# ML estimates for known or invented materials (not simulated directly)

When yttrium tungsten oxide (Y₂WO₆) [P4₂/mnm] is calculated with ML-HSE06, the ε_∞ is 4.18.